Estimates, from a fitted model

For each compound: ML-estimated κ_L [W/(m K)]; ML-estimated enthalpy of formation [eV/atom]
Ba0.92Fe4Sb10.836O1.204, 1.7, -0.34
H7Se3, 2.2, -0.03
Cu2.01Cd1.03Ge0.0098Sn0.9702Se4, 2.5, -0.44
Ce0.91Fe1.2Ni2.8Sb11.97, 1.8, -0.28
Zr0.86Mo0.14Cu2, 3.6, -0.16
TaNiSn, 4.7, -0.22
InOI (P3m1), 2.6, -1.28
BaSrPCl, 1.3, -1.90
RbC3O3F7, 1.1, -1.92
Al2InAs3, 15, -0.50
MgP0.9CuAs0.1, 2.1, -0.52
Y2B5Pt14, 3.6, -0.58
NiCuS, 2.7, -0.33
Rb2MgSnTe4, 0.59, -0.87
Na2Te2Si, 0.69, -0.68
Nb2NiS5, 4.7, -1.00